Learned estimates of DFT results for real and hypothetical materials (not simulated directly).

Within ML-r2SCAN+rVV10 with HSE06 band edges, the Sb_{Sn} defect in Sn₅RuSe₁₂ [P1̄] (optimal growth conditions for forming the defect) (remark: further charges may be stable) is found to have an energy of defect formation with the Fermi level at the gap centre of 0.30 eV.
Within ML-r2SCAN+rVV10, SrCa₅In₄Se₁₂ [P4̄] is found to have an isotope-pure κph at room temperature, averaged over directions (BTE, r2SCAN) of 0.64 W/(m K).
Within ML-DFT-r2SCAN, Cd₆HfO₈ [Fm3̄m] is found to have an isotope-pure κph at room temperature, averaged over directions (BTE, r2SCAN) of 4.3 W/(m K).
Within ML-DFT-r2SCAN, I₃In₂Nb₂ [P4/mmm] is found to have a plasma energy of 2.57 eV.
Sn₂₉.₄Ca₁₇.₃O₈N₄₅.₄ glass was studied in ML-r2SCAN+rVV10 (remark: a learned potential made the glass), where its Young modulus equals 91 GPa.
Sr₃Ca₆Fe₂Si₂O₁₅ [Imm2] was studied in ML-DFT-r2SCAN, where its total (electronic + ionic) dielectric constant equals 16.1.
Within ML-DFT-r2SCAN, Th₂O₅ [Pbcn] is found to have a total (electronic + ionic) dielectric constant of 26.9.
Within ML-DFT-r2SCAN, OsGe32Sn31 [P-43m] is found to have a formation energy of 0.07 eV/atom.